Surrogate-model predictions

formula & case & method & remark & +1/0 thermodynamic level (from VBM) [eV] \\
\hline
α-Al2O3 & substitutional F on the O site with a single Cl interstitial as its nearest neighbour & estimated HSE06 & shallow levels aren't counted & 3.75 \\